# Surrogate-model predictions for materials that may not exist (not simulated directly)

## Rb3CaInGe2Br12 [P21/c]
ML-r2SCAN+rVV10 results
second-order elastic constant C11: 30 GPa

## tetragonal MgGa2Te4 [I-4]
ML-r2SCAN+rVV10 results
second-order elastic constant C33: 45 GPa

## triclinic Rb4Ga3Cl5O4 [P-1]
ML-r2SCAN and r2SCAN+rVV10 results
ε_ion: 3.78

## monoclinic Cs6InSb3 (10-1) surface [P2_1/m], from the bulk band edges
ML-r2SCAN+rVV10 results
EA: 1.32 eV